| compound | symmetry | functional | α_dir(589 nm) [per μm] |
|---|---|---|---|
| CuPd2F6 | P63, hexagonal | ML-r2SCAN shifted to the HSE06 gap | 0 |
| C3H4AgN3 | Pna21, orthorhombic | ML-r2SCAN shifted to the HSE06 gap | 0 |
| Ba2SrNi2O5 | Fdd2, orthorhombic | ML-r2SCAN+rVV10 shifted to the HSE06 gap | 0 |
| AgFe(SeS4)2 | P-1, triclinic | ML-r2SCAN shifted to the HSE06 gap | 17 |
| Zn2PtO4 | P1, triclinic | ML-r2SCAN shifted to the HSE06 gap | 0 |
| Ta4Si7H5N9O20 | P-1, triclinic | ML-r2SCAN+rVV10 shifted to the HSE06 gap | 0 |
| CaAtF | P4/nmm | ML-r2SCAN+rVV10 shifted to the HSE06 gap | 0 |
| Ag3(SO4)Cl | P-43m | ML-r2SCAN shifted to the HSE06 gap | 0 |
| Na8CeCrPb3Se4S6 | P2/m | ML-r2SCAN shifted to the HSE06 gap | 1 |
| Ca5Te4Se | Immm, orthorhombic | ML-r2SCAN shifted to the HSE06 gap+SOC | 0 |
| Rb2ZrW3O12 | R-3m | ML-r2SCAN shifted to the HSE06 gap | 0 |
| Cs4HfSe4 | I-42m | ML-r2SCAN+rVV10 shifted to the HSE06 gap | 0 |
| K6Rb4Mn5Pb5Se20 | C2/c, monoclinic | ML-r2SCAN shifted to the HSE06 gap+SOC | 9 |
| sodium trichloromercurate | Pnma, orthorhombic | ML-r2SCAN shifted to the HSE06 gap | 0 |
| Te10Mo5W6Se12 | P-6m2, hexagonal | ML-r2SCAN+rVV10 shifted to the HSE06 gap | 20 |
| KLi2VI6 | P1, triclinic | ML-r2SCAN+U+rVV10 shifted to the HSE06 gap | 4 |
| NiTiO4 | Cm, monoclinic | ML-r2SCAN+U shifted to the HSE06 gap | 0 |
| Ba2Pb3Ta4O18 | P21/c, monoclinic | ML-r2SCAN shifted to the HSE06 gap | 0 |
| BeAsH3 | P1, triclinic | ML-r2SCAN+rVV10 shifted to the HSE06 gap | 0 |
| ZnAl4As4Po | R3m, rhombohedral | ML-r2SCAN shifted to the HSE06 gap | 1 |
| MnZnP2O7 | C2, monoclinic | ML-r2SCAN+U shifted to the HSE06 gap | 0 |
| C8H9NOS | P-1 | ML-r2SCAN+rVV10 shifted to the HSE06 gap | 0 |
| Ra2ClBrF2 | P4mm, tetragonal | ML-r2SCAN+rVV10 shifted to the HSE06 gap | 0 |
| C22H10Cl4O2 | P-1, triclinic | ML-r2SCAN+rVV10 shifted to the HSE06 gap | 3 |
| CaZn2(AsO4)2 | P21/c, monoclinic | ML-r2SCAN shifted to the HSE06 gap | 0 |
| Ra2Bi2CuZnF14 | C2/c, monoclinic | ML-r2SCAN shifted to the HSE06 gap | 0 |
| Li4Co7(PO4)6 | Cm, monoclinic | ML-r2SCAN+U shifted to the HSE06 gap | 0 |
| Ba9YCO3F25 | P-1, triclinic | ML-r2SCAN shifted to the HSE06 gap | 0 |
| C12H12Br4CuN2 | P-1, triclinic | ML-r2SCAN+rVV10 shifted to the HSE06 gap | 0 |
| La4Zr7Si4PoO29 | P21, monoclinic | ML-r2SCAN shifted to the HSE06 gap | 0 |
| CuGaF6 | Fm-3m, cubic | ML-r2SCAN+U shifted to the HSE06 gap | 0 |
| SrZn13O18 | P-1, triclinic | ML-r2SCAN+U shifted to the HSE06 gap | 0 |